At the ML-r2SCAN meta-GGA level, alpha-La₂W₂O₉ (for T = 300 K) shows a lattice thermal conductivity κl in the absence of isotopic disorder of 1.83 W/mK.
At the ML-r2SCAN meta-GGA level, a (001)-oriented Lu₂Mo₂C₃ surface [C2/m] shows a workfunction of 3.97 eV.
At the ML-r2SCAN with hybrid band edges level, an a-Tb₀.₅Y₀.₅O₁.₀₉N₀.₂₇/InAs stack (remark: a learned potential made the glass; this method failed a lab check; 4f levels left out) shows a conduction band offset (Tb₀.₅Y₀.₅O₁.₀₉N₀.₂₇ relative to InAs) of 2.62 eV.
At the ML-r2SCAN+rVV10 with HSE06 band edges level, hexagonal ZnO(10-10) on top of tetragonal ZnGa₂S₄(100) shows a valence-band edge of ZnO above that of ZnGa₂S₄ of 0.63 eV.
At the ML-r2SCAN meta-GGA level, ZnPdScF₇ [P2₁/c] (remark: without LO-TO splitting) shows an ω_max(Γ) of 571 1/cm.
According to ML-r2SCAN meta-GGA, the Tl impurity in Al at T = 650 K has a ΔG_seg (bulk → GB) of -0.75 eV.
According to ML-r2SCAN+rVV10, the (001) surface of Ba2Sr2Ta3O10 [I4/mmm] has a workfunction of 2.42 eV.
According to an ML model of the study of a defect (r2SCAN+rVV10, against HSE06's band edges), Si on O's site in PtO2 [P-3m1] (remark: further charges may be stable) has a defect formation energy E_f (EF at midgap, most favorable chemical potentials) of 8.18 eV.
According to ML-HSE06 hybrid DFT, SrYAlTiO₆ [P2₁] has a predicted Eg of 4.72 eV.
At the ML-r2SCAN meta-GGA level, amorphous Si36N37H12Nb15 at 2.526 g/cm³ (remark: a learned potential made the glass) shows a dielectric constant κ (static) of 11.4.
According to ML-r2SCAN on a learned potential's paths, O vacancy diffusion in Y₄Zr₃O₁₂ [P-1] (ion charge: -2, path: the easiest) has a migration energy ΔEm of 0.84 eV.
According to ML-r2SCAN, quasi-harmonic to first order, Co₂TeAs₂Se [Pmn2₁] has an average linear CTE at 300 K (r2SCAN) of 9.6 ppm/K.
At the ML-r2SCAN meta-GGA level, a neutral S vacancy in Tl3ScS3 [P21/m] (S-rich) shows an energy of formation of 2.63 eV.
At the ML-r2SCAN meta-GGA level, the Te impurity in Ru at T = 850 K shows a ΔG_seg (bulk → GB) of -1.00 eV.
At the ML-r2SCAN meta-GGA level, bismuth orthosilicate [I-43d] shows a bulk modulus B of 65 GPa.
According to ML-r2SCAN meta-GGA, Na₂GeSi₃O₉ [P6₃/m] has an electron effective mass of 0.50 m₀.
At the ML-r2SCAN+rVV10 level, LiGaGe4Te4Se2 [P-1] shows a shear modulus of 15.4 GPa.
At the ML-r2SCAN+rVV10 level, CrSbTe [P213] shows a bulk modulus B of 70 GPa.
According to ML-r2SCAN+rVV10 with HSE06 band edges, Sc on Mg's site in Mg2BrCl3 [R-3m] (remark: further charges may be stable) has an E(0/1+) - E_VBM of 4.22 eV.
At the ML-r2SCAN meta-GGA level, the Mn_Zn + Zn_Mn antisite pair in MnZn₃Se₄ [P-43m] (charge: 0) shows a swap energy ΔE_swap for two nearby atoms of 0.23 eV.
At the ML-RPBE level, a (-121)-oriented Ba₁₃Ir₂ surface [P-1] shows an energy of oxygen adsorption with the revised Perdew–Burke–Ernzerhof (RPBE) functional of -2.37 eV.
According to ML-r2SCAN meta-GGA, the Ru_Ag + Ag_Ru antisite pair in Be₁₆AgPd₁₅Ru₂ [P-3m1] (charge: 0) has a swap energy ΔE_swap for two nearby atoms of 0.27 eV.
According to ML-r2SCAN+rVV10, a (01-11)-oriented Mg₃Ge₂Te₂ surface [P-3m1] has a surface energy per unit area of 0.50 J/m².
At the ML-r2SCAN+U level, MgMoO₃ [Cm] shows a predicted Eg of 1.44 eV.